Machine-learning estimates, not calculations

According to estimated HSE06, the Ge_Si-Be_i complex in quartz (SiO2) (space group P3221) has a binding energy (positive if they attract) (Fermi level at mid-gap) of 0.1 eV.
At the surrogate HSE06 level, the nearest-neighbour configuration of a single H interstitial and Ga at a site normally held by C in 4H-SiC (space group P63mc) shows a pair binding energy at total charge +2 of 0.45 eV.